Formula, Symmetry, Case, Functional, Remark, Result
MgCa10C4N2, R-3m, -, ML-HSE06 hybrid DFT, -, estimated band gap 0.48 eV
Ta6Cr3Te2Ge3, C2/m, "neutral vacancy on the Ge sublattice (VGe), Ge-rich growth conditions", ML-r2SCAN meta-GGA, -, ΔEf 2.58 eV
Hf2Pd2Zn3, C2/m, -, ML-r2SCAN meta-GGA, -, estimated band gap 0.00 eV
CeO2(110) [Fm-3m] covered by LiBr(110) [Fm-3m], -, -, ML-r2SCAN+rVV10, this method failed a lab check, separation work 1.08 J m⁻²
BaInFe8SnPt3, Cm, -, ML-r2SCAN meta-GGA, -, bulk modulus B 95 GPa
Sb2CuAlCl6, Fm-3m, (1 1 0) facet, ML-r2SCAN meta-GGA, -, ionisation energy 5.66 eV
Ga2SiTe6, Pnma, -, ML-r2SCAN+rVV10, -, formation energy -0.20 eV per atom
NaV2O5, R3m, (11-20) facet, ML-RPBE, -, adsorption energy of CH3 calculated with the RPBE functional 0.53 eV